Formula & Space group & Method & Predicted derivative of the smallest direct gap with respect to ln V [eV] \\
\hline
BaSrB4Os2Pd2O16 & Pnma, #62 & ML-DFT (r2SCAN) & 0.10 \\